Surrogate-model predictions

orthorhombic Si2N2O, complex of a S atom occupying a N site and Sc substituting for Si by surrogate HSE06 (remark: shallow levels aren't counted) => transition level below conduction band (+1/0) 6.2 eV
cubic BN, nearest-neighbor pair of a sodium atom occupying a boron site and a lithium atom occupying a boron site by ML-HSE06 => association energy for Li_B(-1) + Na_B(-1) → Li_B–Na_B(-2) 1.17 eV